Surrogate-model predictions

* β-Ga2O3, Sn on Ga's site next to Y on Ga's site: estimated HSE06 binding energy (positive if they attract) (Sn_Ga(+1) + Y_Ga(0) → Sn_Ga–Y_Ga(+1)) -0.03 eV
* wurtzite GaN [P63mc], first-neighbour pair formed by W at a site normally held by Ga and substitutional Al on the Ga site: estimated HSE06 charge-conserving binding energy for Al_Ga(0) + W_Ga(0) → Al_Ga–W_Ga(0) -0.01 eV
* zinc-blende GaAs [F-43m], nearest-neighbor pair of a vacancy on the Ga site and substitutional Sr on the Ga sublattice: surrogate HSE06 reaction energy gain for Sr_Ga(-1) + v_Ga(-3) → Sr_Ga–v_Ga(-4) -0.33 eV
* c-Si, Ag on Si's site next to S on Si's site: surrogate HSE06 binding energy (positive if they attract) (Ag_Si(-1) + S_Si(+1) → Ag_Si–S_Si(0)) 2.31 eV
* cubic InP [F-43m], one Cd atom in place of a host In atom with Lu at a site normally held by In as its nearest neighbour: ML-estimated HSE06 neutral binding energy 0.01 eV
* monoclinic HfO2 [P21/c], Cu_i-Ni_i complex: ML-predicted HSE06 binding energy for all-neutral constituents 0.56 eV
* beta-Si3N4 [P63/m], vacant N site paired with a single Na interstitial at nearest-neighbour distance: surrogate HSE06 charge-conserving binding energy for v_N(-2) + Na_i(+1) → v_N–Na_i(-1) 3.1 eV
* bixbyite In2O3 [Ia-3], nearest-neighbor pair of Si at an In site and substitutional Sb on the In sublattice: estimated HSE06 binding energy for Sb_In(+2) + Si_In(+1) → Sb_In–Si_In(+3) -0.23 eV
* 4H-SiC, nearest-neighbor pair of a F_i interstitial and Sb at a C site: estimated HSE06 fixed-charge binding energy (q = 0) 0.88 eV
* alpha-quartz SiO2 [P3221], selenium in place of one oxygen atom next to a K_i interstitial: surrogate HSE06 association energy for Se_O(0) + K_i(-1) → Se_O–K_i(-1) 0.97 eV
* α-Al2O3, nearest-neighbour configuration of substitutional Te on the O site and one Ti atom in place of a host Al atom: surrogate HSE06 fixed-charge binding energy for Te_O(0) + Ti_Al(+1) → Te_O–Ti_Al(+1) 0.73 eV
* litharge-type SnO, 1NN complex of Zn on the Sn sublattice with one Cl atom in an interstitial position: ML-estimated HSE06 association energy for Zn_Sn(0) + Cl_i(-1) → Zn_Sn–Cl_i(-1) 0.97 eV
* monoclinic ZrO2 [P21/c], Lu_Zr-Ni_i complex: ML-HSE06 binding energy (Fermi level at the host's own trapped hole's level) 0.37 eV
* SiGe, ordered as zinc blende (the real alloy is random), P on Ge's site next to interstitial Be: ML-estimated HSE06 binding energy (attraction positive) for P_Ge(+1) + Be_i(0) → P_Ge–Be_i(+1) 0.3 eV
* 2H-WSe2 [P63/mmc], Ge_W-La_W complex: ML-estimated HSE06 reaction energy gain for Ge_W(0) + La_W(-1) → Ge_W–La_W(-1) 0.6 eV
* hafnon, HfSiO4, nearest-neighbour pair of Ti substituting for Hf and a single Zr atom replacing Si: ML-HSE06 energy released by the reaction Ti_Hf(-2) + Zr_Si(-1) → Ti_Hf–Zr_Si(-3) 0.1 eV
* crystalline InGaZnO4, with Ga and Zn ordered in rows, complex of Mn replacing a Zn atom and interstitial Mn: estimated HSE06 binding energy (positive if they attract) (Mn_Zn(+1) + Mn_i(+2) → Mn_Zn–Mn_i(+3)) 0.15 eV
* wurtzite AlN, Ca_Al-Ta_Al pair: ML-predicted HSE06 binding energy for E_F pinned at the valence band's top -0.09 eV
* 2H-MoS2, Nb on Mo's site next to interstitial N: ML-predicted HSE06 E_B (neutral) 1.33 eV
* rutile SnO2, nearest-neighbor pair of an oxygen vacancy and substitutional carbon on the tin sublattice: ML-estimated HSE06 binding energy with the Fermi level at mid-gap 1.71 eV
* zinc-blende ZnSe, Se monovacancy as a nearest neighbour of Sc at a site normally held by Zn: ML-predicted HSE06 reaction energy gain for Sc_Zn(+1) + v_Se(0) → Sc_Zn–v_Se(+1) 0.34 eV
* hexagonal La2O3, C in place of one La atom paired with K at a La site: ML-predicted HSE06 binding energy (positive if they attract) (C_La(-5) + K_La(-2) → C_La–K_La(-7)) -0.86 eV
* zinc-blende ZnS, substitutional scandium on the zinc sublattice beside sodium substituting for zinc: ML-estimated HSE06 binding energy (positive if they attract) (Na_Zn(-1) + Sc_Zn(+1) → Na_Zn–Sc_Zn(0)) 0.5 eV
* cubic Sc2O3 [Ia-3], single N interstitial and Mn occupying one Sc site side by side: estimated HSE06 energy released by the reaction Mn_Sc(0) + N_i(+1) → Mn_Sc–N_i(+1) 1.16 eV
* diamond-cubic Ge, P on Ge's site next to interstitial Fe: ML-predicted HSE06 binding energy of the +1 complex 0.06 eV